Estimates, from a fitted model

Columns: ML-estimated atomic volume [Å³]; ML-estimated formation enthalpy [eV/atom]
LaNd3O3: 20.8 -2.64
hexagonal As4H4INSe6 [P6/mmm]: 21.4 -0.10
In2Tl2SeTe3: 31.2 -0.44
PdKNaAsO4F: 14.99 -1.76
BiNaAg2F6: 14.74 -1.99
FeCoO3: 9.50 -1.52
KCsSe3O10: 17.16 -1.13
tetragonal PrTeBr [P4/nmm]: 30.7 -1.93
CsNb2PS10: 25.1 -0.83
B2GeMn2Pt5: 13.26 -0.43
CuTa2O6: 11.36 -2.59
Ga2Nd5K3S6O30: 13.26 -2.51
Ce3Al12Ni4: 17.50 -0.59
CoPrGe2: 18.67 -0.67
W2AgYO8: 12.84 -2.39
HgH3C5Cl2OBr2: 17.38 -0.23